| compound | space group | theory | result |
|---|---|---|---|
| melilite FeO7Si2Sr2 | - | ML-r2SCAN+U shifted to the HSE06 gap | direct absorption edge (α = 1 μm⁻¹) 4.57 eV |
| Cr6MgTi4(011) | Cmcm | ML-r²SCAN | mean of the two principal surface stresses (tension positive) 0.59 N/m |
| Co4Hf2Sc3 | C2/m | ML-r²SCAN | imaginary part of the interband dielectric function at 0.5 eV 50 |
| Sr2BeSbP | Cm | ML-r2SCAN+rVV10 and r2SCAN | largest longitudinal piezoelectric voltage constant 42 mV m/N |